Surrogate-model predictions

When Ti on Si's site next to Zn on C's site in 4H-SiC [P63mc] is calculated with ML-estimated hybrid DFT (HSE06), the binding energy (positive if they attract) (Ti_Si(0) + Zn_C(-2) → Ti_Si–Zn_C(-2)) is 0.55 eV.

We ran ML-predicted hybrid DFT (HSE06) on the aluminum–molybdenum complex (AlGa–MoGa) in AsGa (remark: shallow levels aren't counted) and found that its transition level above valence band (0/-1) is 1.19 eV.

When the sulfur–tantalum complex (SAs–TaIn) in CuAu-I ordered As2GaIn [P-4m2, #115] (an ordered alloy) is calculated with surrogate hybrid DFT (HSE06) (remark: shallow levels aren't counted), the transition level above valence band (+2/+1) is 0.07 eV.

We ran ML-hybrid DFT (HSE06) on the oxygen–zirconium complex (ON–ZrAl) in AlN and found that its binding energy (positive if they attract) (O_N(+1) + Zr_Al(-1) → O_N–Zr_Al(0)) is 1.37 eV.

When the phosphorus–silicon complex (PZr–SiZr) in baddeleyite (O2Zr) is calculated with ML-estimated hybrid DFT (HSE06), the binding energy (positive if they attract) (P_Zr(-1) + Si_Zr(-2) → P_Zr–Si_Zr(-3)) is 0.53 eV.

When F on Ge's site next to P on Ge's site in diamond-cubic Ge [Fd-3m] is calculated with ML-predicted hybrid DFT (HSE06) (remark: shallow levels aren't counted), the transition level above valence band (-1/-2) is 0.72 eV.

We ran surrogate hybrid DFT (HSE06) on interstitial tellurium (Te(i)) diffusion in monoclinic HfO2 (q = +2) and found that its migration barrier is 2.47 eV.

We ran ML-estimated hybrid DFT (HSE06) on Zr on La's site next to interstitial Mn in hexagonal La2O3 [P-3m1] and found that its binding energy (positive if they attract) (between neutral defects) is 1.2 eV.

We ran ML-estimated hybrid DFT (HSE06) on Mo on Sn's site next to interstitial O in rutile SnO2 [P42/mnm] (remark: shallow levels aren't counted) and found that its transition level above valence band (+2/+1) is 1.64 eV.

When the yttrium–sodium complex (Y(Si)–Na(i)) in α-quartz O2Si [P3221, #154] is calculated with surrogate hybrid DFT (HSE06), the binding energy (positive if they attract) (Y_Si(-1) + Na_i(+1) → Y_Si–Na_i(0)) is 1.41 eV.

We ran ML-estimated DFT (r2SCAN) on N migration by the interstitial mechanism in Cu2O [Pn-3m] (cuprite, charge 0) and found that its migration barrier is 1 eV.

We ran estimated hybrid DFT (HSE06) on Ga on Al's site next to interstitial Cr in alpha-Al2O3 [R-3c] (remark: shallow levels aren't counted) and found that its transition level above valence band (+3/+2) is 1.67 eV.